Estimates, from a fitted model

For each compound: ML-estimated c lattice parameter [Å]; ML-estimated Debye temperature [K]
Ta5Ge3O (P6_3/mcm) is 6.60, 320
NaHg3SbO6 (R-3c) is 12.31, 220
Hf9Mo4Ni0.95Zn0.05O0.84 (P63/mmc) is 8.97, 249
phosphorus monoxide (I4_1md) is 7.06, 294
Mg0.9672Fe0.0098Al0.043Si0.98O3 (R-3) is 13.35, 852
MgCuNiTi3O9 (R-3) is 15.07, 600
NaSn2TlS6 (R-3m) is 25.57, 205
K3Ti2F9 (P6_3/m) is 6.68, 341
Hf0.57Zr0.43 (P6_3/mmc) is 7.34, 242
PrC2Mn3 (P6/mmm) is 5.80, 424
Sr8Sb4H2O (I4/mmm) is 17.56, 231
LiTl3Mo0.6S1.4O8 (P63mc) is 9.61, 191
Ni1.57Co0.43ScSbO6 (R3) is 15.09, 552
LaMg5 (P6/mmm) is 4.889, 314
Cd2Si (P-3m1) is 5.17, 259
Ba5Ru3O16 (P6_3cm) is 10.37, 265